Formula & Theory & Remark & Electron barrier [eV] \\
\hline
I4/mmm NbPd3(112) on Fm-3m PbS(100), fit 2 & ML-r²SCAN+rVV10 with HSE06 band edges & this method failed a lab check & -0.18 \\